Surrogate-model predictions

compound & space group & system & method & result \\
\hline
m-HfO2 & - & Be–Ba complex (Be_Hf–Ba_Hf) & ML-predicted DFT-HSE06 & binding energy (positive if they attract) (Ba_Hf(-2) + Be_Hf(-2) → Ba_Hf–Be_Hf(-4)) 0.29 eV \\
C & Fd-3m & P on C's site next to interstitial Na & ML-predicted DFT-HSE06 & binding energy (positive if they attract) (between neutral defects) 1.39 eV \\
wurtzite GaN & - & pair made of interstitial vanadium and Sn replacing Ga & surrogate DFT-HSE06 & binding energy (positive if they attract) (between neutral defects) 0.37 eV \\
beta-Ga2O3 & - & N–Mn complex (N_O–Mn_Ga) & ML-predicted DFT-HSE06 & binding energy (positive if they attract) (between neutral defects) 0.17 eV \\
diamond cubic Si & Fd-3m & interstitial H next to interstitial Na & estimated DFT-HSE06 & binding energy (positive if they attract) (between neutral defects) 1.5 eV \\
wurtzite ZnO & P6_3mc & N–Ga complex (N_i–Ga_Zn) & estimated DFT-HSE06 & binding energy (positive if they attract) (Fermi level at the valence band's top) -1.03 eV \\
ordered Hf0.5Zr0.5O2 & Pc & Ta–S complex (Ta_Zr–S_O), modeled as an ordered alloy & surrogate DFT-HSE06 & binding energy (positive if they attract) (S_O(0) + Ta_Zr(-3) → S_O–Ta_Zr(-3)) 0.88 eV \\
β-Si3N4 & - & Fe–C complex (Fe_i–C_N) & ML-predicted DFT-HSE06 & binding energy (positive if they attract) (C_N(0) + Fe_i(+1) → C_N–Fe_i(+1)) 1.37 eV \\
BN & F-43m & C on B's site next to Ta on B's site & ML-predicted DFT-HSE06 & binding energy (positive if they attract) (C_B(-1) + Ta_B(-1) → C_B–Ta_B(-2)) 1.89 eV \\
α-SnO & - & vacancy–Fe complex (V_O–Fe_Sn) & ML-DFT-HSE06 & binding energy (positive if they attract) (between neutral defects) 0.16 eV \\
cubic Y2O3 & Ia-3 & Li–Te complex (Li_i–Te_O) & ML-DFT-HSE06 & binding energy (positive if they attract) (Fermi level at mid-gap) 0.3 eV \\
InGaZnO4 & P2/m & Be on Ga's site next to P on Zn's site, an ordered alloy & surrogate DFT-HSE06 & binding energy (positive if they attract) (Fermi level at the valence band's top) 0.24 eV \\
w-AlN & - & C–Li complex (C_i–Li_Al) & ML-estimated DFT-HSE06 & binding energy (positive if they attract) (Li_Al(-2) + C_i(-2) → Li_Al–C_i(-4)) -1.44 eV \\
2H-WSe2 & P63/mmc & Mg on W's site next to Re on W's site & ML-DFT-HSE06 & binding energy (positive if they attract) (Fermi level at mid-gap) 0.96 eV \\
c-In2O3 & - & C–Sn complex (C_i–Sn_In) & ML-DFT-HSE06 & binding energy (positive if they attract) (between neutral defects) 0.21 eV \\
zinc-blende GaP & F-43m & Cl on P's site next to interstitial N & ML-DFT-HSE06 & binding energy (positive if they attract) (Fermi level at the valence band's top) 0.2 eV \\
bromellite (BeO) & - & Li–C complex (Li_Be–C_O) & ML-DFT-HSE06 & binding energy (positive if they attract) (between neutral defects) 3.25 eV \\
hexagonal GeO2 & - & Mg–Ca complex (Mg_Ge–Ca_Ge) & estimated DFT-HSE06 & binding energy (positive if they attract) (Ca_Ge(-2) + Mg_Ge(-2) → Ca_Ge–Mg_Ge(-4)) -2.27 eV \\
rhombohedral perovskite LaAlO3 & - & vacancy–Be complex (V_O–Be_Al) & surrogate DFT-HSE06 & binding energy (positive if they attract) (Be_Al(-1) + v_O(0) → Be_Al–v_O(-1)) 0.11 eV \\
alpha-Al2O3 & R-3c & interstitial Cr next to interstitial Li & estimated DFT-HSE06 & binding energy (positive if they attract) (Cr_i(-1) + Li_i(+1) → Cr_i–Li_i(0)) 1.2 eV \\
A-type La2O3 & - & Na–K complex (Na_i–K_La) & ML-estimated DFT-HSE06 & binding energy (positive if they attract) (K_La(-2) + Na_i(+1) → K_La–Na_i(-1)) 0.47 eV \\
α-quartz SiO2 & - & Sn–As complex (Sn_Si–As_O) & ML-predicted DFT-HSE06 & binding energy (positive if they attract) (between neutral defects) 0.85 eV \\
zinc-blende GaAs & F-43m & vacancy of Ga next to interstitial F & ML-estimated DFT-HSE06 & binding energy (positive if they attract) (v_Ga(0) + F_i(+1) → v_Ga–F_i(+1)) 1.27 eV \\
HfSiO4 & I4_1/amd & Mg–B complex (Mg_Si–B_Si) & ML-estimated DFT-HSE06 & binding energy (positive if they attract) (between neutral defects) 1.36 eV \\
4H-SiC & - & Co–F complex (Co_i–F_C) & ML-predicted DFT-HSE06 & binding energy (positive if they attract) (F_C(0) + Co_i(0) → F_C–Co_i(0)) 2.41 eV \\
molybdenite (MoS2) & P6_3/mmc & Cu–Nb complex (Cu_i–Nb_Mo) & ML-DFT-HSE06 & binding energy (positive if they attract) (Nb_Mo(-1) + Cu_i(+1) → Nb_Mo–Cu_i(0)) 0.51 eV \\
ZB InP & - & Y–Y complex (Y_In–Y_In) & surrogate DFT-HSE06 & binding energy (positive if they attract) (Fermi level at the valence band's top) -0.07 eV \\
cubic CaF2 & - & W–P complex (W_Ca–P_Ca) & ML-estimated DFT-HSE06 & binding energy (positive if they attract) (P_Ca(-3) + W_Ca(-1) → P_Ca–W_Ca(-4)) 1.18 eV \\
zinc-blende GaSb & F-43m & Co–F complex (Co_i–F_Sb) & ML-predicted DFT-HSE06 & binding energy (positive if they attract) (Fermi level at the conduction band's bottom) 1.13 eV \\
B3 AlAs & - & Zn–Ba complex (Zn_Al–Ba_Al) & ML-DFT-HSE06 & binding energy (positive if they attract) (Ba_Al(+1) + Zn_Al(-1) → Ba_Al–Zn_Al(0)) 0.45 eV \\
sinoite (Si2N2O) & - & Te–Cl complex (Te_N–Cl_O) & ML-DFT-HSE06 & binding energy (positive if they attract) (Cl_O(-1) + Te_N(-1) → Cl_O–Te_N(-2)) -0.02 eV \\
ZrSiO4 & I4_1/amd & F–Lu complex (F_i–Lu_Zr) & surrogate DFT-HSE06 & binding energy (positive if they attract) (Lu_Zr(-1) + F_i(-1) → Lu_Zr–F_i(-2)) -0.11 eV \\